Machine-learning estimates, not calculations

| Compound | Symmetry | Case | Theory | Remark | Result |
|---|---|---|---|---|---|
| 4H-SiC | P63mc | P on Si's site next to Se on C's site | surrogate HSE06 | - | binding energy of the complex for (P_Si–Se_C)^{3+} formed from P_Si^{1+} + Se_C^{2+} (> 0 is attractive) -1.29 eV |
| tetragonal SrTiO3 | I4/mcm | Al on Ti's site next to Ta on Sr's site | ML-predicted HSE06 | - | binding energy of the complex for (Al_Ti–Ta_Sr)^{1+} formed from Al_Ti^{1-} + Ta_Sr^{2+} (> 0 is attractive) 0.11 eV |
| Ir | - | V_Ir-mediated Pd_Ir diffusion | surrogate r2SCAN | - | migration barrier 2.39 eV |
| cubic diamond (C) | - | chromium interstitial defect next to a manganese interstitial defect | surrogate HSE06 | shallow levels aren't counted | (3+/2+) CTL above the VBM 0.73 eV |
| Si | - | chromium interstitial defect next to an oxygen interstitial defect | surrogate HSE06 | shallow levels aren't counted | (1+/0) CTL above the VBM 1.13 eV |
| HfO2 | Pca2_1 | beryllium replacing hafnium next to calcium replacing hafnium | surrogate HSE06 | shallow levels aren't counted | acceptor ionization energy (0/1−) 1.38 eV |
| zinc-blende GaSb | F-43m | Al on Ga's site next to a vacancy of Sb | ML-predicted HSE06 | - | binding energy of the complex for (Al_Ga–V_Sb)^{1-} formed from Al_Ga^{0} + V_Sb^{1-} (> 0 is attractive) 0.27 eV |
| TaLiO3 | R3c | interstitial arsenic (As_i) diffusion, rhombohedral, q = -1 | estimated r2SCAN | - | migration barrier 0.76 eV |